CsMgInSe3 (Cmcm) was studied in ML-HSE06+D3, where its formation energy equals -1.15 eV/atom.

Within ML-r2SCAN+rVV10, melt-quenched amorphous Ge0.2As0.22P0.08Te0.5 (remark: a learned potential made the glass) is found to have an E of 23.0 GPa.

Within ML-r2SCAN, the Ti3Cu4/AlP (001) metal-semiconductor junction is found to have an interfacial energy of -0.04 J/m2.

BiVO4 (010) (C2/c) on a Nb3Se4 (10-10) (P6_3/m) substrate was studied in ML-r2SCAN+rVV10 (remark: this method failed a lab check), where its ideal work of separation equals 1.29 J/m2.

Si3N4 (10-10) (P31c) on an Y2O3 (110) (Ia-3) substrate was studied in ML-r2SCAN+rVV10 (remark: this method failed a lab check), where its ideal work of separation equals 2.79 J/m2.

Within ML-r2SCAN+U, K2NiF4 (I4/mmm) is found to have an electron effective mass m* of 5.0 m_e.

GaP/GaAs0.9375Sb0.0625 on Ge(110) was studied in ML-HSE06 + spin-orbit coupling (remark: this method failed a lab check), where its barrier height for electrons going from GaP to GaAs0.9375Sb0.0625 equals -0.14 eV.

Mg3Au2Ga3 (Cmcm) was studied in ML-r2SCAN, where its plasma frequency ωp equals 5.48 eV.

Within ML-r2SCAN+rVV10, Ir (001) on a BeO (11−20) (wurtzite type) substrate (remark: this method failed a lab check) is found to have an ideal work of separation of 1.07 J/m2.

Within ML-r2SCAN, YCuSe2 (P2/m) is found to have a formation energy of -1.43 eV/atom.

melt-quenched amorphous Te0.65Ta0.24Sn0.11O2.12 was studied in ML-r2SCAN+rVV10 (remark: a learned potential made the glass), where its E equals 60 GPa.

Within ML-r2SCAN+U and HSE06, ZnTiTeO6 (P-31c) is found to have an ε(0) of 21.0.

Within ML-r2SCAN+rVV10 with HSE06 band edges, P42/mnm ZnF2(110) on P63/mmc InSe(0001) is found to have a barrier height for holes going from ZnF2 to InSe of -4.54 eV.

Within ML-r2SCAN, Hf3Ga3Bi2 (10-11) (R32) is found to have a vacuum work function of 4.13 eV.

Within ML-r2SCAN, Ca2Pb5Sn3 (P4/mmm) is found to have a bulk modulus B0 of 43.7 GPa.

amorphous Ta56Ga25Si19 oxide was studied in ML-r2SCAN (remark: a learned potential made the glass), where its DC dielectric constant equals 11.8.

Within ML-r2SCAN, amorphous Al69Ge31 (remark: a learned potential made the glass; the modulus is about 15% above a fully relaxed glass's) is found to have an E of 81 GPa.

melt-quenched amorphous Sn0.79W0.12Mg0.09O2.03 was studied in ML-r2SCAN (remark: a learned potential made the glass), where its DC dielectric constant equals 14.5.

Ag3AsS4 (110) (I-42m) was studied in ML-r2SCAN, where its γ_surf equals 0.27 J/m2.

Li10Ti3Co4O15 (P-6m2) was studied in ML-r2SCAN+U, where its predicted bandgap energy equals 2.05 eV.

Within ML-r2SCAN, SrAs (P3_221) is found to have a high-frequency dielectric constant ε∞ (r2SCAN) of 9.1.

Within ML-r2SCAN with hybrid band edges, amorphous LuTaO4 on GaAs (remark: a learned potential made the glass; this method failed a lab check) is found to have an electron tunneling barrier of 1.72 eV.

Fm-3m PbTe(111) on Fm-3m Ag(110) was studied in ML-r2SCAN+rVV10 (remark: this method failed a lab check), where its ideal work of separation equals 1.11 J/m2.

Sc in the Al matrix (T = 750 K) was studied in ML-r2SCAN, where its ΔG_seg at grain boundaries equals -0.36 eV.

Within ML-r2SCAN+D3, melt-quenched amorphous Ga0.62Te0.38 (remark: a learned potential made the glass) is found to have a formation energy E_f of -0.26 eV/atom.

Within ML-r2SCAN+rVV10, amorphous Sb38La22S40 (remark: a learned potential made the glass) is found to have a material density of 5.31 g/cm^3.

Within ML-r2SCAN+rVV10, melt-quenched amorphous Bi0.34Se0.66 (remark: a learned potential made the glass) is found to have an E of 22.2 GPa.

Within ML-r2SCAN+rVV10, amorphous S60Mg33Li7 oxide (remark: a learned potential made the glass) is found to have a material density of 2.85 g/cm^3.

Within ML-r2SCAN, melt-quenched amorphous Mg0.57Ti0.38Si0.05O1.43 (remark: a learned potential made the glass) is found to have a formation energy E_f of -2.95 eV/atom.

C2H8N8O6 (P-1) was studied in ML-r2SCAN+rVV10 (remark: without LO-TO splitting), where its maximum zone-center phonon frequency (no LO-TO splitting) equals 3468 cm-1.

Ca21CeB18 (Fm-3m) was studied in ML-r2SCAN, where its bulk modulus B0 equals 38.0 GPa.

Sr2Au2O5 (C2/m) was studied in ML-r2SCAN, where its effective mass of a hole (m*h) equals 2.03 m_e.